# Estimates from a network trained on simulations for real and hypothetical materials (not calculations)

ML-r2SCAN gives the (100) facet of orthorhombic ordered Ti1.25Zr1.75N4 (Amm2, orthorhombic) a valence band maximum below the vacuum level of 5.23 eV.

ML-r2SCAN gives a dilute Mn solute in Ir (P63/mmc) a heat of solution with respect to the pure elemental solute of -0.92 eV.